formula  symmetry  system  functional  result
monoclinic Sr<sub>2</sub>YWO<sub>6</sub>  P2<sub>1</sub>/c  T = 300 K  ML-r²SCAN+U  isotopically pure lattice thermal conductivity 3.06 W/(m K)
LiSbS2  C2/m  -  ML-r2SCAN  mean lattice thermal conductivity with one isotope of each element at 300 K by the Boltzmann equation in r2SCAN 1.47 W/(m K)
NaMnF4  P21/c  at 300 K  ML-r²SCAN+U  isotopically pure lattice thermal conductivity 1.87 W/(m K)
tetragonal HoTmLuCrO<sub>8</sub>  P4<sub>2</sub>/m  temperature: 300  ML-r2SCAN  mean lattice thermal conductivity with one isotope of each element at 300 K by the Boltzmann equation in r2SCAN 3.07 W/(m K)
monoclinic ordered AgBTe<sub>0.5</sub>S<sub>1.5</sub>  C2  -  ML-r2SCAN  mean lattice thermal conductivity with one isotope of each element at 300 K by the Boltzmann equation in r2SCAN 1.17 W/(m K)
trigonal CaMg<sub>2</sub>Bi<sub>2</sub>  P-3m1  T = 300 K  ML-r2SCAN  isotopically pure lattice thermal conductivity 4.7 W/(m K)
tetragonal Cs<sub>2</sub>SnSbAs  I-4  T = 300 K  ML-r²SCAN+rVV10  isotopically pure lattice thermal conductivity 0.33 W/(m K)
trigonal Ga<sub>2</sub>Al<sub>4</sub>O<sub>9</sub>  P-3c1  -  ML-r2SCAN  mean lattice thermal conductivity with one isotope of each element at 300 K by the Boltzmann equation in r2SCAN 16.1 W/(m K)
monoclinic Cs<sub>2</sub>Sr<sub>3</sub>Zn<sub>3</sub>GeAs<sub>6</sub>  P2/c  -  ML-r²SCAN+rVV10  mean lattice thermal conductivity with one isotope of each element at 300 K by the Boltzmann equation in r2SCAN 1.20 W/(m K)
ZnGeSbP  Pmc21  at 300 K  ML-r2SCAN  isotopically pure lattice thermal conductivity 19.8 W/(m K)
Ca4Ga2Si2O11  C2  at 300 K  ML-r2SCAN  isotopically pure lattice thermal conductivity 2.13 W/(m K)
sulvanite-type copper tantalum telluride  -  T = 300 K  ML-r2SCAN  isotopically pure lattice thermal conductivity 4.9 W/(m K)